Estimates only: a machine-learned model predicted what each named method would give, and no value below is a calculation or measurement. Some random noise has been added.

Checked the ML-estimated r²SCAN solute segregation energy (energy with the dopant at its preferred interface site less that with it in the semiconductor) for tungsten at an interstitial site at the interface of ZrNi2Si2 on Si(100) (remark: an idealized interface) and got -2.0 eV.
Our ML-estimated r²SCAN estimate of the interfacial segregation energy (energy at the preferred interface site, taking the semiconductor interior as zero) for an interface between Zr2Rh and Ge(111) containing the nitrogen-on-Ge substitution (remark: an idealized interface) is -2.9 eV.
The predicted segregation energy (dopant energy at the best interface site minus that inside the semiconductor) for carbon substituting for Si at the NiGe/SiGe(100) interface (remark: an idealized interface), using ML-estimated r²SCAN, is about -0.1 eV.
The ML-estimated r²SCAN interfacial dopant segregation energy for an extra cobalt atom between lattice sites at the plane of contact between Al (fcc) and Ge(111) (remark: an idealized interface) is -2.8 eV.
The ML-estimated r²SCAN result for the interfacial segregation energy (energy at the preferred interface site, taking the semiconductor interior as zero) of a single scandium interstitial at the junction of a-TiO2 and Ge(100) (remark: an idealized interface; a learned potential made the glass) is -6.06 eV.
We report the ML-estimated r²SCAN segregation energy per dopant atom for phosphorus occupying one Si site at the interface between K and Si(111) (remark: an idealized interface) as about -1.8 eV.
Estimated dopant segregation energy (positive if the dopant prefers the semiconductor interior to every interface site) for the Ir/Si(110) interface with an interstitial palladium atom (remark: an idealized interface) (ML-estimated r²SCAN): -1.3 eV.
Question: For the ruthenium interstitial at the junction of MgGa2 (relaxed from COD 1523559) and Si(111) (remark: an idealized interface), what is the segregation energy (minimum dopant energy over interface sites minus its energy within the semiconductor) in ML-estimated r²SCAN? Answer: about -2.3 eV.
The ML-estimated r²SCAN functional places the segregation energy (minimum dopant energy over interface sites minus its energy within the semiconductor) for Nb (bcc) on SiGe(100) with tin on the Si sublattice at the interface (remark: an idealized interface) at about -0.12 eV.
If you need the segregation energy (final minus initial energy as the dopant leaves the semiconductor interior for the best interface site) for the Co_i defect at the junction of ZrW2 (relaxed from COD 1540828) and Si(100) (remark: an idealized interface), ML-estimated r²SCAN gives -2.59 eV.
This section concerns the S_Si substitutional defect at the plane of contact between Ba and Si(100) (remark: an idealized interface), whose interfacial segregation energy (energy at the preferred interface site, taking the semiconductor interior as zero) in ML-estimated r²SCAN is about -2.0 eV.
Here the interface segregation energy for interstitial zirconium at the interface between a-Ga2O3 and Ge(100) (remark: an idealized interface; a learned potential made the glass) is given by ML-estimated r²SCAN as -6.9 eV.
Q: What is the ML-estimated r²SCAN dopant segregation energy for one boron atom in place of a host Si atom at the interface that SiGe(110) forms with Re (hcp) (remark: an idealized interface)? A: about -1.1 eV.
